Machine-learning estimates for real and hypothetical materials (not simulated directly)

We ran ML-r²SCAN on monoclinic Pb6AlO7Br (C2/m, no. 12) and found that its electronic band gap at the r2SCAN level without SOC is 2.5 eV.

When orthorhombic HfMgTiO5 (Cmc21, no. 36) is calculated with ML-r²SCAN, the electronic band gap at the r2SCAN level without SOC is 3.7 eV.

We ran ML-r²SCAN on triclinic Fr5Rb15Nb4O16F8 (P-1, no. 2) and found that its electronic band gap at the r2SCAN level without SOC is 3.5 eV.

When triclinic C15H11NO4 (P-1, no. 2) is calculated with ML-r²SCAN, the electronic band gap at the r2SCAN level without SOC is 2.2 eV.

When triclinic B14H15ClSr2O2S (P-1, no. 2) is calculated with ML-r²SCAN, the electronic band gap at the r2SCAN level without SOC is 4.5 eV.

We ran ML-r²SCAN on monoclinic C8H14O4 (P21/c, no. 14) and found that its electronic band gap at the r2SCAN level without SOC is 5.8 eV.

We ran ML-r²SCAN on monoclinic Sn2RuTe2 (P21, no. 4) and found that its electronic band gap at the r2SCAN level without SOC is 0.5 eV.

When orthorhombic As4ON6 (Pnnm, no. 58) is calculated with ML-r²SCAN, the electronic band gap at the r2SCAN level without SOC is 2.5 eV.

We ran ML-r²SCAN on monoclinic Tl4Zn2Cr5AgO18 (C2/c, no. 15) and found that its electronic band gap at the r2SCAN level without SOC is 0.9 eV.

When triclinic C6H16Cl2N12O (P-1, no. 2) is calculated with ML-r²SCAN, the electronic band gap at the r2SCAN level without SOC is 4.0 eV.

We ran ML-r²SCAN on Ti5MoP9N20 (C2/m) and found that its electronic band gap at the r2SCAN level without SOC is 0.4 eV.

We ran ML-r²SCAN on hexagonal Ba3MgTiWO9 (P63mc, no. 186) and found that its electronic band gap at the r2SCAN level without SOC is 3.3 eV.